Crystal, Space group, Method, Isochoric specific heat at 298 K [J/(g K)]
YFe2Ru9, "Pmmn, #59", ML-r²SCAN, 0.254
Cs6Be9Po2Se13, "Ibam, #72", ML-r²SCAN+rVV10, 0.279
CuCrWO6, "P42nm, #102", ML-r²SCAN, 0.416
BaSrFe4Ge4, "Cmmm, #65", ML-r²SCAN, 0.317
Bi6GeSe10, "R-3m, #166", ML-r²SCAN+rVV10, 0.196
Sc2NiPtC, "P4/mmm, #123", ML-r²SCAN, 0.300
MgZnS2, "Cm, #8", ML-r²SCAN+rVV10, 0.575
K3Gd2YSe6, "P4212, #90", ML-r²SCAN+rVV10, 0.291
Hf4Zr7TcC12, "P-3m1, #164", ML-r²SCAN, 0.283
K2V2Cr2FeP2O14, P4/n, ML-r²SCAN+U, 0.647
MnAlO2(BO3), P21/c, ML-r²SCAN+U, 0.700
YHf3O4, "P63/mmc, #194", ML-r²SCAN, 0.242
Ga7Sn7PPbSe20, "Pna21, #33", ML-r²SCAN+rVV10, 0.273
TaNb2Mn3, P4/mmm, ML-r²SCAN, 0.256
Sr15MnBi6Se2O12, "P222, #16", ML-r²SCAN, 0.277
TiTaSi, P4/nmm, ML-r²SCAN, 0.256